A fitted model's guesses (not first-principles results):

an ML model of a dielectric-dependent hybrid with spin–orbit coupling run on β-In0.5Ga1.5O3/β-Al0.25In0.25Ga1.5O3 on β-Al0.5In0.25Ga1.25O3(010) (remark: this method failed a lab check) finished: electron barrier from β-In0.5Ga1.5O3 into β-Al0.25In0.25Ga1.5O3 = 0.5 eV